ML-r2SCAN+rVV10 gives a-Ta-Zn-O (cation ratio Ta:Zn = 81:19) (remark: a learned potential made the glass) a formation energy per atom of -2.86 eV atom⁻¹.
ML-r2SCAN predicts that Fe-Ni-Zr metallic glass (18 at.% Ni and 5 at.% Zr, balance Fe) (remark: a learned potential made the glass) has a formation energy per atom of 0.07 eV atom⁻¹.
ML-r2SCAN+rVV10 gives P63/mmc GaSe(0001) on P41212 SiO2(100), fit 4 (remark: this method failed a lab check) a W_sep of 0.58 J/m².
an ML model of the study of a defect (r2SCAN, against HSE06's band edges) predicts that interstitial Cu in Ag3Ge5P6 (I-43m) (remark: further charges may be stable) has a defect formation enthalpy at mid-gap EF under the growth conditions most favourable to the defect of 1.31 eV.